Machine-learning estimates, not calculations

aluminum arsenide, interstitial Mo diffusion, singly positive by surrogate r2SCAN → migration barrier 1.47 eV
3C-silicon carbide, diffusion of the K_{Si}-V_{Si} complex, singly negative by ML-predicted r2SCAN → migration barrier 4.53 eV
bixbyite yttria, diffusion of the Cu_{Y}-V_{Y} complex, net charge -4 by ML-estimated HSE06 → migration barrier 2.32 eV
Ga2O3 (space group C2/m), Re migration by the interstitial mechanism, β-phase, charge +3 by ML-HSE06 → migration barrier 1.25 eV